Output of a DFT surrogate for known or invented materials

ML-r²SCAN+rVV10 run on TmAuP2Se6 (space group P-31c) (remark: without LO-TO splitting) finished: highest zone-center phonon frequency = 479 cm-1
ML-r²SCAN+rVV10 run on Cs3LaY2S6 (space group C2/m), (10-1) surface, from the bulk band edges finished: ionization energy = 4.64 eV